A fitted model's guesses for possibly hypothetical materials

ML-DFT-r2SCAN run on BiMgTaO5 (Pbca, #61) finished: CBM effective mass = 1.0 mₑ
ML-r2SCAN+U run on KFe3O5 (Pnnm, #58) finished: CBM effective mass = 13 mₑ
ML-r2SCAN+U+rVV10 run on Rb2VBr4 (I4/mmm, #139) finished: CBM effective mass = 1.1 mₑ
ML-DFT-r2SCAN run on α-zinc orthovanadate finished: CBM effective mass = 5 mₑ
ML-r2SCAN+U run on TcO(PO4) (C2/c, #15) finished: CBM effective mass = 1.0 mₑ
ML-r2SCAN+rVV10 run on Mn10H14I2N10Te (P2/c) finished: CBM effective mass = 2.8 mₑ
ML-DFT-r2SCAN run on Ba6ZrS8 (Fm-3m, #225) finished: CBM effective mass = 0.7 mₑ
ML-DFT-r2SCAN run on Sr2NpIn2Ga2Ag2S11 (P-1, #2) finished: CBM effective mass = 12 mₑ